These calculated values have been blurred a little, so none is exact

With approximate HSE06, we obtain for Sr on Hf's site in monoclinic HfO2 (P21/c) (remark: the host may rearrange around Sr_Hf(+1); the host may rearrange around Sr_Hf(0)) a transition level above valence band (+1/0) of 0.84 eV.